Estimated by a model fitted to DFT

Crystal; Method; Remark; Result
Fm-3m Ir(100) on P4132 Nb3Al2C(100); estimated r2SCAN+rVV10; -; ideal work of separation (W_sep) 5.5 J/m2
Sr(001) bonded to SiO₂(111) (α-cristobalite structure); estimated r2SCAN+rVV10; this method failed a lab check: a work of adhesion's change between two substrates; separation work 1.4 J/m2
Pnma CaZrO₃(100)/Pnma Sr₂Sn(001); estimated r2SCAN+rVV10; -; ideal work of separation (W_sep) 1.1 J/m2
P6₃/mmc Cd(101̄1)/P6̄2m Pd₂Ge(112̄1); estimated r2SCAN+rVV10; -; ideal work of separation (W_sep) 2.1 J/m2
P6₃mc AlN(101̄0)/P2₁/c Ba₂TiO₄(001); estimated r2SCAN+rVV10; -; ideal work of separation (W_sep) 1.2 J/m2
Pmmn Cu₃Al(001)/R3̄m HgIn(011̄2); estimated r2SCAN+rVV10; -; ideal work of separation (W_sep) 1.8 J/m2
Pm3̄m LaPb₃(100)/P4/mbm Mo₃B₂(100); estimated r2SCAN+rVV10; -; ideal work of separation (W_sep) 2.5 J/m2
R3̄m Y₂C(0001)/P6₃/mmc Cd(0001); estimated r2SCAN+rVV10; -; ideal work of separation (W_sep) 2 J/m2
Fddd Sc₂Se₃(001)/P6₂22 CrSi₂(101̄0); estimated r2SCAN+rVV10; -; ideal work of separation (W_sep) 1.4 J/m2
Fm3̄m CaF₂(110)/I4/mmm Rb₂HgO₂(110); estimated r2SCAN+rVV10; -; ideal work of separation (W_sep) 0.7 J/m2
P6/mmm YSi₂(112̄0)/P6₃mc CdS(0001)A; estimated r2SCAN+rVV10; this method failed a lab check: work of separation; ideal work of separation (W_sep) 1.4 J/m2
Pnma YCuS₂(100)/P4mm PbTiO₃(100); estimated r2SCAN+rVV10; -; ideal work of separation (W_sep) 1.2 J/m2
I4/mcm V₅Si₃(101)/Pnma SrCaSn(100); estimated r2SCAN+rVV10; this method failed a lab check: work of separation; ideal work of separation (W_sep) 1.8 J/m2
P6̄m2 NbN(101̄2)/Fm3̄m Pt(100); estimated r2SCAN+rVV10; -; ideal work of separation (W_sep) 5.5 J/m2
CuPd(110) bonded to ZrSi(210) (FeB structure); estimated r2SCAN+rVV10; this method has passed no lab check, and failed one on pairs that react; separation work 3.4 J/m2
F4̄3m InP(110)/I4̄ ZnIn₂Te₄(100); estimated r2SCAN+rVV10; -; ideal work of separation (W_sep) 0.5 J/m2
Al(111) bonded to MoB(112) (α-MoB structure); estimated r2SCAN+rVV10; this method has passed no lab check, and failed one on pairs that react; separation work 3.1 J/m2
Fm3̄m LaH₂(110)/P6₃/mmc Mg(101̄1); estimated r2SCAN+rVV10; -; ideal work of separation (W_sep) 1.1 J/m2
P63/mmc VP(10-10) on Fd-3m TiW(110) [bcc (110)]; estimated r2SCAN+rVV10; -; ideal work of separation (W_sep) 3.9 J/m2
Cmc2₁ Si₂N₂O(110)/P2/c ScTaO₄(010); estimated r2SCAN+rVV10; -; ideal work of separation (W_sep) 2.5 J/m2
Pm3̄m HoMg(100)/P6₃/mmc Mg(0001); estimated r2SCAN+rVV10; -; ideal work of separation (W_sep) 1.6 J/m2
Fm3̄m ScB₁₂(110)/Fd3̄m Bi₂Ir₂O₇(110); estimated r2SCAN+rVV10; -; ideal work of separation (W_sep) 3.9 J/m2
P2₁3 CoSi(110)/Fm3̄m NaBr(100); estimated r2SCAN+rVV10; this method failed a lab check: work of separation; ideal work of separation (W_sep) 0.4 J/m2
Pna2₁ MgGeN₂(010)/P4̄3m Cu₃TaS₄(110); estimated r2SCAN+rVV10; -; ideal work of separation (W_sep) 0.8 J/m2
Fm3̄m Rh(110)/P6₃/mmc SrAgP(101̄0); estimated r2SCAN+rVV10; this method failed a lab check: work of separation; ideal work of separation (W_sep) 2.2 J/m2
Pm3̄m Ni₃Si(100)/Fm3̄m RbI(100); estimated r2SCAN+rVV10; this method failed a lab check: work of separation; ideal work of separation (W_sep) 0.8 J/m2
Fm-3m Au(100) on R-3m Cs2O(10-14); estimated r2SCAN+rVV10; this method failed a lab check: work of separation; ideal work of separation (W_sep) 0.7 J/m2
Fm3̄m Ir₂P(110)/F4̄3m GaP(110); estimated r2SCAN+rVV10; this method failed a lab check: work of separation; ideal work of separation (W_sep) 2.6 J/m2
CuZn(110) bonded to Al₂O₃(112̄0) (corundum structure); estimated r2SCAN+rVV10; this method failed a lab check: a work of adhesion's change between two substrates; separation work 1 J/m2
P4/mmm NbIr(110) on F-43m BeTe(110); estimated r2SCAN+rVV10; this method failed a lab check: work of separation; ideal work of separation (W_sep) 2 J/m2
I4/mmm Pr₂O₂Te(101)/P4mm BaTiO₃(110); estimated r2SCAN+rVV10; -; ideal work of separation (W_sep) 0.8 J/m2
Pm3̄m ScRh₃(100)/P4/nmm SrHCl(001); estimated r2SCAN+rVV10; this method failed a lab check: work of separation; ideal work of separation (W_sep) 0.8 J/m2